Estimates, from a fitted model

For each compound: ML-estimated bandgap [electron volts]; ML-estimated incompressibility [GPa]; ML-estimated atomic volume [Å^3]; ML-estimated total thermal conductivity [W/(m K)]
CdAl1.88In0.12Se4 [I-4] 2.94 42.6 26 1.6
Y₀.₀₃Cd₀.₉₇O 2.66 145 13.2 5.5
CaIr0.24Pt0.76O3 0.89 157 11.5 4.7
Pt1 Ru3 Sb8 0.25 126 22 4.6
CrAsO 0.72 72 14.3 6.0
B1 Os1 Se1 1.08 141 14.6 19
I1 O1 Yb1 2.79 40.5 23 2.7
I4 Pb1 1.64 10.8 44 0.45
Ba1 O4 Pd3 0.41 149 13.6 5.3
Cr1 I2 O11 Ru2 1.21 64 13.0 2.3
Li1 P1 Rb2 S4 3.59 19.9 27 0.9
Tm₀.₉₈Yb₀.₀₂H₃ 2.35 87 9.1 5.8
TlRb(PSe4)2 1.98 16.4 29 0.57
Li2NaInAs2 1.09 36.2 21 2.2
BaTeMo₁.₈W₀.₂O₉ 3.07 54 14.1 1.3
Eu1 S2 1.57 68 22 2.5
Er₀.₈Sr₃.₂HfZr₃O₁₂ 5.30 153 13.7 2.0
AlAs0.994N0.006 [F-43m] 2.12 75 23 49
C1 Mn1 N2 3.50 87 11.9 9
Au₀.₉₅Ni₀.₀₅Cl₃ 1.79 13.3 26 1.3
Ba3P2S8 3.44 37.3 26 1.3
Se0.7C0.3 2.51 7.8 27 3.5
Gd2 Ir1 Mg1 O6 1.03 168 11.8 4.5
Cs2NaTbBr6 5.36 16.5 36 0.50